Machine-learning estimates, not calculations

According to ML-r2SCAN+rVV10, GdSb(100) with a RuAl(110) overlayer has an ideal work of separation (W$_{sep}$) of 2.4 J/m2.
According to ML-r2SCAN+rVV10, Rb$_2$O(111) with a LaMg$_3$(111) overlayer (remark: this method failed a lab check: work of separation) has an ideal work of separation (W$_{sep}$) of 1.1 J/m2.
According to ML-r2SCAN+rVV10, RuAl(110) on Al$_2$SiO$_5$(101) (remark: this method failed a lab check: a work of adhesion's change between two substrates) has a separation work of 1 J/m2.
At the ML-r2SCAN+rVV10 level, Fm-3m LaH2(110) on Pm-3m BaSnO3(100) (remark: this method failed a lab check: work of separation) shows an ideal work of separation (W$_{sep}$) of 2.8 J/m2.
At the ML-r2SCAN+rVV10 level, NbIr$_3$(100) with a Cr(100) overlayer shows an ideal work of separation (W$_{sep}$) of 5.1 J/m2.
According to ML-r2SCAN+rVV10, tetragonal MoO$_2$(100) with a Pd$_3$S(001) overlayer has an ideal work of separation (W$_{sep}$) of 1.1 J/m2.
According to ML-r2SCAN+rVV10, Ca(001) on Hf-terminated SrHfO$_3$(010) (remark: this method failed a lab check: a work of adhesion's change between two substrates) has a separation work of 1.1 J/m2.
According to ML-r2SCAN+rVV10, BiOF(001) with a SrNiF$_6$(11-20) overlayer has an ideal work of separation (W$_{sep}$) of 0.5 J/m2.
According to ML-r2SCAN+rVV10, Cmcm TaB(010) on P4/nmm Ba2OTe(001) (remark: this method failed a lab check: work of separation) has an ideal work of separation (W$_{sep}$) of 1.3 J/m2.
According to ML-r2SCAN+rVV10, LaFeO$_3$(110) with a Nb$_4$AlC$_3$(0001) overlayer (remark: this method failed a lab check: work of separation) has an ideal work of separation (W$_{sep}$) of 2.2 J/m2.
At the ML-r2SCAN+rVV10 level, NaBiO$_3$(0001) with an Ag$_2$SO$_4$(001) overlayer shows an ideal work of separation (W$_{sep}$) of 0.6 J/m2.
According to ML-r2SCAN+rVV10, P21/m TiS3(001) on F-43m ZrCoBi(100) has an ideal work of separation (W$_{sep}$) of 1.4 J/m2.
According to ML-r2SCAN+rVV10, K$_3$OI(110) with a CoSi$_2$(110) overlayer (remark: this method failed a lab check: work of separation) has an ideal work of separation (W$_{sep}$) of 0.6 J/m2.
According to ML-r2SCAN+rVV10, Cu$_3$NbSe$_4$(110) with an YMg(100) overlayer (remark: this method failed a lab check: work of separation) has an ideal work of separation (W$_{sep}$) of 2.6 J/m2.
According to ML-r2SCAN+rVV10, cubic GeTe(100) with a NiB(111) overlayer (remark: this method failed a lab check: work of separation) has an ideal work of separation (W$_{sep}$) of 1 J/m2.
According to ML-r2SCAN+rVV10, W(110) on Si-terminated V$_3$Si(111) (remark: this method has passed no lab check, and failed one on pairs that react) has a separation work of 4.7 J/m2.
At the ML-r2SCAN+rVV10 level, Cmcm Pd3Te2(010) on Fd-3m YPt2(111) shows an ideal work of separation (W$_{sep}$) of 3 J/m2.
At the ML-r2SCAN+rVV10 level, Pm-3m BaNbO3(110) on I41/amd Sn(110) shows an ideal work of separation (W$_{sep}$) of 1 J/m2.
At the ML-r2SCAN+rVV10 level, NaF(100) with a NiSi$_2$(110) overlayer (remark: this method failed a lab check: work of separation) shows an ideal work of separation (W$_{sep}$) of 0.3 J/m2.
At the ML-r2SCAN+rVV10 level, MoN(11-20) with an Al(111) overlayer shows an ideal work of separation (W$_{sep}$) of 3.2 J/m2.
At the ML-r2SCAN+rVV10 level, K$_2$PdCl$_4$(100) with a Sr$_2$NI(0001) overlayer shows an ideal work of separation (W$_{sep}$) of 0.1 J/m2.
According to ML-r2SCAN+rVV10, Pb(100) with a DyH$_2$(111) overlayer has an ideal work of separation (W$_{sep}$) of 0.9 J/m2.
According to ML-r2SCAN+rVV10, LaPd$_3$(100) with a Ba$_2$Nb$_5$O$_9$(001) overlayer has an ideal work of separation (W$_{sep}$) of 2.6 J/m2.
According to ML-r2SCAN+rVV10, TaGe$_2$(10-10) with a Cu$_3$Ge(001) overlayer has an ideal work of separation (W$_{sep}$) of 2.4 J/m2.